Estimated by a model fitted to DFT

* zinc-blende SiGe, Sb_Ge substitutional defect directly beside H at a site normally held by Si, an ordered alloy: ML-predicted HSE06 (remark: shallow levels aren't counted) ε(-1/-2) referenced to the valence band edge 0.53 eV
* zinc-blende ZnSe, Zn substituting for Se in the first coordination shell of one Mg atom in place of a host Zn atom: ML-predicted HSE06 binding energy (positive if they attract) (Mg_Zn(0) + Zn_Se(+2) → Mg_Zn–Zn_Se(+2)) 0.22 eV
* wurtzite AlN, As on N's site next to Y on Al's site: ML-HSE06 energy gain upon As_N(+2) + Y_Al(0) → As_N–Y_Al(+2) 0.56 eV
* HfSiO4 (I41/amd), +2 state of diffusing Ag interstitials, zircon-type: ML-estimated HSE06 energy barrier for diffusion (excluding formation) 0.29 eV